ML-r2SCAN+rVV10 predicts that a-Al₀.₇₇Ga₀.₂Si₀.₀₃O₁.₃₆₁N₀.₁₀₂ (remark: a learned potential made the glass) has a formation energy of -2.83 eV/atom.
ML-r²SCAN predicts that B₅Ge₂Sc₄Zr₃ (space group P4/mmm) has a bulk modulus of 133 GPa.
an ML model of a learned potential gives a-(SiO₂)₀.₅₈₂(Ta₂O₅)₀.₂₀₆(Al₂O₃)₀.₂₁₃ a density of 3.83 g/cm³.
ML-r2SCAN+rVV10 with HSE06 band edges gives the hexagonal magnesium (101̄1)/cubic boron arsenide (100) interface (remark: this method failed a lab check) an electron barrier of 1.33 eV.
ML-r2SCAN+rVV10 predicts that P-4m2 Si3Ge(110) [diamond structure (100)] on P-3m1 BaMg2Bi2(0001) (remark: this method failed a lab check) has a work of separation of 1.15 J/m².
ML-r²SCAN gives Se as a dilute alloying solute in Si (silicon) (space group I4₁/amd) a heat of solution from its element of 0.38 eV.
ML-HSE06 + SOC predicts that AlSb/GaAs0.4375Sb0.5625 on GaSb(001) (remark: this method failed a lab check) has an electron barrier from the first layer into the second of -0.86 eV.
ML-r2SCAN+rVV10 predicts that Hg(BrO₄)₂·6H₂O (space group P3̄m1) has a hole mass of 8.6 m_e.